Approximate values from a learned model for real and hypothetical materials (not calculations).

We ran ML-r²SCAN+rVV10 with HSE06 band edges on Ni(100)/ML PtS2 (remark: this method failed a lab check) and found that its ΦBn is 1.25 eV.

When a GaP/In0.8125Al0.1875As0.125P0.875 heterostructure on a (110) InAs0.3125P0.6875 substrate is calculated with ML-HSE06 with spin–orbit coupling (remark: this method failed a lab check), the VBO (GaP relative to In0.8125Al0.1875As0.125P0.875) is 0.35 eV.

When Mg8Se7S [P2221] is calculated with an ML model of an optimally tuned hybrid with spin-orbit coupling, the estimated energy gap is 4.63 eV.

We ran ML-DFT-HSE06 on a (210)-oriented HfMg2Se2S2 surface [#139] (from the bulk band edges) and found that its ionization energy is 5.99 eV.